## Be$_2$GeSb$_4$Sn in #82, (110) face
ML-DFT-r2SCAN results
valence band maximum below the vacuum level: 4.84 eV

## FrO$_8$ScW$_2$ in #164, (0001) face
ML-r2SCAN+rVV10 results
valence band maximum below the vacuum level: 6.81 eV

## O$_{16}$ThV$_5$Y in #155, (02$\bar{2}$7) face
ML-DFT-r2SCAN results
valence band maximum below the vacuum level: 7.96 eV

## B$_8$C$_8$Ca$_3$Mg in #2, (1$\bar{1}$0) face
ML-DFT-r2SCAN results
valence band maximum below the vacuum level: 3.58 eV

## Bi$_2$Ca$_7$S$_{10}$ in #14, (102) face
ML-DFT-r2SCAN results
valence band maximum below the vacuum level: 4.78 eV

## Fe$_2$O$_3$ in #141, (001) face
ML-DFT-r2SCAN results
valence band maximum below the vacuum level: 5.69 eV

## BiIO in #164, (10$\bar{1}$0) face
ML-r2SCAN+rVV10 results
valence band maximum below the vacuum level: 6.10 eV

## CaO$_2$ in #139, (001) face
ML-r2SCAN+U+rVV10 results
valence band maximum below the vacuum level: 5.78 eV